Ru6Ge2Al (P42/mnm)
functional: ML-r2SCAN
bulk modulus: 264 GPa

Rh (Fm-3m), dilute Si solute
functional: ML-r2SCAN
heat of solution from its element: -1.6 eV